Estimates from a network trained on simulations (not calculations):

compound; symmetry; theory; result
Ni3Fe3Mn2; R-3m, no. 166; ML-r²SCAN; free-carrier plasma frequency 5.36 eV
Co2YbSi2; I4/mmm, no. 139; ML-r2SCAN, from the Fermi surface; ⟨ω_p⟩ 3.50 eV
Sr4Ba15Si; P4/nmm, no. 129; ML-r²SCAN; free-carrier plasma frequency 1.21 eV
ordered Ba2Al0.75Ga0.25Ni; Pmn21, no. 31; ML-r²SCAN; free-carrier plasma frequency 1.66 eV
Co3Zn4MgLa8; C2/m, no. 12; ML-r²SCAN; free-carrier plasma frequency 2.16 eV
W2La2N5H; Immm, no. 71; ML-r²SCAN; free-carrier plasma frequency 3.66 eV
Rh3YSi7; R-3c, no. 167; ML-r²SCAN; free-carrier plasma frequency 1.52 eV
ordered Ge3Ga0.25Al0.75; P4/mmm, no. 123; ML-r²SCAN; free-carrier plasma frequency 5.08 eV
SnNi2Tb6; Immm, no. 71; ML-r²SCAN; free-carrier plasma frequency 1.69 eV
Ba3Ce3Sb5Au7; Pc; ML-r2SCAN+rVV10; free-carrier plasma frequency 1.21 eV
Fe8VTi3; R3m, no. 160; ML-r²SCAN; free-carrier plasma frequency 3.38 eV
Fe2RhIr; P4/mmm; ML-r²SCAN; free-carrier plasma frequency 4.04 eV
Ga2Au4Cu5; C2/m, no. 12; ML-r²SCAN; free-carrier plasma frequency 6.32 eV
Tb2Ga3Ge9Pd4W21; C2/m, no. 12; ML-r²SCAN; free-carrier plasma frequency 2.29 eV
ZnZr4C2Sb; P-6m2, no. 187; ML-r²SCAN; free-carrier plasma frequency 3.64 eV
SnRh5; P3, no. 143; ML-r²SCAN; free-carrier plasma frequency 3.36 eV
Sb11O2; P1, no. 1; ML-r²SCAN; free-carrier plasma frequency 2.14 eV
Ni2Th2LaBN2; Cmcm, no. 63; ML-r²SCAN; free-carrier plasma frequency 3.31 eV
AlCuLa4; C2/m, no. 12; ML-r²SCAN; free-carrier plasma frequency 2.99 eV
W5In5Ta2MgBa4; Pbam, no. 55; ML-r²SCAN; free-carrier plasma frequency 2.40 eV
AuBe3N; Pm-3m, no. 221; ML-r²SCAN; free-carrier plasma frequency 6.28 eV
Ca4Ni3Ag3Sn8Ge2; P-4m2; ML-r²SCAN; free-carrier plasma frequency 4.29 eV
TaTh3; Cc, no. 9; ML-r²SCAN; free-carrier plasma frequency 3.29 eV
Ni2MnLa2; Immm, no. 71; ML-r²SCAN; free-carrier plasma frequency 2.75 eV